Estimated by a model fitted to DFT

At the ML-estimated r2SCAN+rVV10 level, CsCl-type PrCd (111) on top of rhombohedral Ni3S2 (10-11) shows a work of separation of 2.52 J/m^2.

According to ML-estimated r2SCAN+rVV10, Fm-3m NbN(100) on I4/mmm Ca4As2O(001) (remark: this method failed a lab check: work of separation) has a work of separation of 1.09 J/m^2.

At the ML-estimated r2SCAN+rVV10 level, orthorhombic ScSi (111) on top of rhombohedral Sr3P2O8 (01-15) (remark: this method failed a lab check: work of separation) shows a work of separation of 1.23 J/m^2.

At the ML-estimated r2SCAN+rVV10 level, monoclinic Pd7Se2 (001) on top of rosiaite-type PbSb2O6 (10-12) (remark: this method failed a lab check: work of separation) shows a work of separation of 1.19 J/m^2.

According to ML-estimated r2SCAN+rVV10, tetragonal Nb4O5 (100) on top of cubic HoTl (110) has a work of separation of 2.96 J/m^2.

At the ML-estimated r2SCAN+rVV10 level, cubic Cu3NbSe4 (110) on top of cubic GaP (110) shows a work of separation of 0.9 J/m^2.

According to ML-estimated r2SCAN+rVV10, Fm-3m CoO(100) on P4/nmm LaOCl(001) has a work of separation of 0.54 J/m^2.

According to ML-estimated r2SCAN+rVV10, AgMg (110)/Si2N2O (010) (remark: this method failed its lab check) has a work of separation of 1.65 J/m^2.

At the ML-estimated r2SCAN+rVV10 level, hexagonal PdTe (10-10) on top of chalcopyrite CuAlTe2 (110) (remark: this method failed a lab check: work of separation) shows a work of separation of 0.94 J/m^2.

According to ML-estimated r2SCAN+rVV10, cubic CoSi2 (110) on top of L12 HfIr3 (111) has a work of separation of 4.61 J/m^2.

According to ML-estimated r2SCAN+rVV10, cubic Li2Te (110) on top of rhombohedral SrCN2 (01-12) has a work of separation of 0.44 J/m^2.

At the ML-estimated r2SCAN+rVV10 level, WC-type ZrTe (10-11) on top of trigonal Sc2C (10-10) shows a work of separation of 1.97 J/m^2.

According to ML-estimated r2SCAN+rVV10, P6/mmm LaZn5(10-10) on I-42d ZnGeAs2(110) (remark: this method failed a lab check: work of separation) has a work of separation of 2.13 J/m^2.

At the ML-estimated r2SCAN+rVV10 level, rhombohedral SrSn2As2 (0001) on top of hexagonal Hf (10-11) shows a work of separation of 1.82 J/m^2.

According to ML-estimated r2SCAN+rVV10, fcc Rh (100) on top of tetragonal Cu2CdSnS4 (001) (remark: this method failed a lab check: work of separation) has a work of separation of 2.37 J/m^2.

At the ML-estimated r2SCAN+rVV10 level, Im-3m Fe(100) on Pm-3n Mo3Ga(100) shows a work of separation of 4.25 J/m^2.

According to ML-estimated r2SCAN+rVV10, orthorhombic BaAg2 (112) on top of orthorhombic IrSi (101) has a work of separation of 2.1 J/m^2.

According to ML-estimated r2SCAN+rVV10, I4/mmm K2MgH4(001) on R-3 La4Ti3O12(0001) has a work of separation of 0.56 J/m^2.

At the ML-estimated r2SCAN+rVV10 level, Pm-3m NdB6(111) on I4/mmm In(101) shows a work of separation of 1.05 J/m^2.

According to ML-estimated r2SCAN+rVV10, β′-TaRu (101) on top of zircon-type CaCrO4 (100) (remark: this method failed a lab check: work of separation) has a work of separation of 2.7 J/m^2.

At the ML-estimated r2SCAN+rVV10 level, δ-Ni2Si (001) on top of hcp Lu (10-11) shows a work of separation of 4.08 J/m^2.

At the ML-estimated r2SCAN+rVV10 level, P42/mnm MgF2(101) on Pnma LaCrO3(110) shows a work of separation of 1.33 J/m^2.

According to ML-estimated r2SCAN+rVV10, hexagonal Ti (10-10) on top of tetragonal BaHI (001) (remark: this method failed a lab check: work of separation) has a work of separation of 0.84 J/m^2.

According to ML-estimated r2SCAN+rVV10, La (001)/MgWO4 (010) (remark: this method failed a lab check: a work of adhesion's change between two substrates) has a work of separation of 1.39 J/m^2.